compound; space group; theory; remark; result
Pnma Sb2Se3(101) on Pnma Sr3SiO(010); -; ML-r2SCAN+rVV10; this method failed a lab check; work of interfacial separation 1.30 J/m^2
hexagonal Ca₄Sc₆Al₂Si; No. 187; ML-DFT-r2SCAN; -; plasma energy ħω_p 1.73 eV